Estimates for ideal, clean interfaces

Task: estimate the ML-predicted r²SCAN+rVV10 result for NiGe (101)/Cu2CdGeSe4 (001) (remark: this method failed a lab check: work of separation).
Answer: work of separation 1.2 J m⁻²

Q: What does ML-predicted r²SCAN+rVV10 give for CoGa3 (111)/VH2 (111)?
A: The work of separation is 2 J m⁻².

Task: estimate the ML-predicted r²SCAN+rVV10 result for Ag (110)/AlAsO4 (01-12) (remark: this method failed a lab check: work of separation).
Answer: work of separation 1.3 J m⁻²

Task: estimate the ML-predicted r²SCAN+rVV10 result for Be(0001) on LaAlO3(10−10) (rhombohedral perovskite structure) (remark: this method failed a lab check: a work of adhesion's change between two substrates).
Answer: work of separation 1.1 J m⁻²

Task: estimate the ML-predicted r²SCAN+rVV10 result for a film of Sb (0001) on C-terminated antiperovskite-type Ti3AlC (111) (remark: this method has passed no lab check, and failed one on pairs that react).
Answer: work of separation 1.3 J m⁻²

Task: estimate the ML-predicted r²SCAN+rVV10 result for P4/mbm Hf3Si2(110) on I4/mcm W5Si3(101).
Answer: work of separation 4.9 J m⁻²

Q: What does ML-predicted r²SCAN+rVV10 give for Rh (110)/BaAg5 (10-10)?
A: The work of separation is 2.7 J m⁻².

Task: estimate the ML-predicted r²SCAN+rVV10 result for Sc5Si3 (10-10)/AlInP2 (100) [zincblende (110)] (remark: this method failed a lab check: work of separation).
Answer: work of separation 2.2 J m⁻²

Task: estimate the ML-predicted r²SCAN+rVV10 result for Pm-3n Nb3Sn(110) on F-43m AlP(110) (remark: this method failed a lab check: work of separation).
Answer: work of separation 3.4 J m⁻²

Task: estimate the ML-predicted r²SCAN+rVV10 result for I4/mmm OsAl2(110) on Pmc21 AlInN2(100) [wurtzite (11-20)].
Answer: work of separation 2.3 J m⁻²

Task: estimate the ML-predicted r²SCAN+rVV10 result for P21/m Pt6Si5(001) on Fm-3m PbS(110) (remark: this method failed a lab check: work of separation).
Answer: work of separation 1.2 J m⁻²

Q: What does ML-predicted r²SCAN+rVV10 give for Ta2Si (101)/Al (111)?
A: The work of separation is 3.5 J m⁻².